tetragonal MnFeRuSn [I-4m2]; ML-DFT-r2SCAN; predicted energy band gap: 0.0 eV